Formula; Space group; Theory; dip reflectance [%]
Eu5Zn4Be; P4/mmm; ML-r2SCAN; 47.3
ordered SrSn0.5Si0.5; Amm2; ML-r2SCAN; 37.3
ScPtSb; P6_3/mmc; ML-r2SCAN; 41.7
CdRhBe4; F-43m; ML-r2SCAN; 41.3
AlLaRuZn; F-43m; ML-r2SCAN; 47.2
Ni2PTe; P-6m2; ML-r2SCAN; 40.9
LaY3Pd3Se12; P-3m1; ML-r2SCAN+rVV10; 30.9
Cr2Ga2Co21GeB6; Fm-3m; ML-r2SCAN; 51.8
SrLaRh4; F-43m; ML-r2SCAN; 45.0
LiZr5Nb3Bi2Te16; P63/mcm; ML-r2SCAN+rVV10; 35.3
Ta5Si3; I4/mcm; ML-r2SCAN; 47.0
ZrAl2Ge; I4/mmm; ML-r2SCAN; 54.6
YAu6Mg; P4/mmm; ML-r2SCAN; 48.1
Mg3Ga4Al; P4/nmm; ML-r2SCAN; 76.2
Ca3La3Mg6AgPt2; F-43m; ML-r2SCAN; 45.1
SrRhPdAs2; I-4m2; ML-r2SCAN; 35.2
Al2Zn2InSn; P-6m2; ML-r2SCAN; 80.2
BaAu4Sb2; I4/mmm; ML-r2SCAN; 53.6
LaPd2Mg2; Pmmn; ML-r2SCAN; 41.5
Ti2Ta; P6/mmm; ML-r2SCAN; 51.0
Ho5GaS4; I4/m; ML-r2SCAN; 31.1
Ru3Ni2Ti; Cmmm; ML-r2SCAN; 64.5
Y2ZrZn6; P6/mmm; ML-r2SCAN; 35.0
Ni3Ga3Al2; C2/m; ML-r2SCAN; 46.1
Ba2RhZn3Ge4; P-4m2; ML-r2SCAN; 45.5
Zn2Au4SnBi3; I4_1md; ML-r2SCAN+rVV10; 67.8
MgMo4As2Ga; R-3m; ML-r2SCAN; 46.6
PdPtLaZn; I-4m2; ML-r2SCAN; 43.4
TaNbVPd; P4mm; ML-r2SCAN; 53.0
Zr3IrC4; C2/m; ML-r2SCAN; 41.2
La4InV2Sn; R-3m; ML-r2SCAN; 50.3
Ta2CoAu6; P2_12_12_1; ML-r2SCAN; 50.2